Predictions of a model fitted to DFT for possibly hypothetical materials

## In₂AsP [R3m], magnesium atom occupying an indium lattice site
ML-r2SCAN+rVV10 with HSE06 band edges results
remark: further charges may be stable
trap level E_t − E_v (-1/0): 0.03 eV

## indium orthotantalate [P2/c], hydrogen at an interstitial site
ML-DD-RSH-CAM results
remark: further charges may be stable
trap level E_t − E_v (-1/0): 5.97 eV

## GeSi₇ [R3m], silicon antisite on the germanium site
ML-DD-RSH-CAM results
remark: further charges may be stable
trap level E_t − E_v (-1/0): 1.28 eV

## Cd₃SiGe₂As₄F₂ [R3̄m], vanadium atom occupying a germanium lattice site
ML-r2SCAN+rVV10 with HSE06 band edges results
remark: further charges may be stable
trap level E_t − E_v (-1/0): 0.48 eV

## ZnSc₂S₄ [Pnma], zinc antisite on the scandium site
ML-r2SCAN with HSE06 band edges results
remark: further charges may be stable
trap level E_t − E_v (-1/0): 0.35 eV

## ZnGa2SiN4 [I-42m], N vacancy
ML-r2SCAN with HSE06 band edges results
remark: further charges may be stable
trap level E_t − E_v (-1/0): 3.61 eV

## wurtz-stannite CdAg₂GeS₄, boron atom occupying a germanium lattice site
ML-r2SCAN with HSE06 band edges results
remark: further charges may be stable
trap level E_t − E_v (-1/0): 0.30 eV

## monocalcium gallate [Pna2₁], magnesium atom occupying a gallium lattice site
ML-DFT-HSE06 results
remark: further charges may be stable
trap level E_t − E_v (-1/0): 1.14 eV

## Lu₂O₄ [C2/m], iodine atom occupying an oxygen lattice site
ML-DFT-HSE06 results
remark: further charges may be stable
trap level E_t − E_v (-1/0): 3.13 eV

## iron(III) vanadate [P2/c], vanadium monovacancy
ML-DFT-HSE06 results
remark: further charges may be stable
trap level E_t − E_v (-1/0): 1.32 eV

## elemental phosphorus [P1̄], substitutional silicon
ML-DFT-HSE06 results
remark: further charges may be stable
trap level E_t − E_v (-1/0): 1.26 eV

## FeWS₄ [P6̄m2], tungsten monovacancy
ML-DFT-HSE06 results
remark: further charges may be stable
trap level E_t − E_v (-1/0): 0.64 eV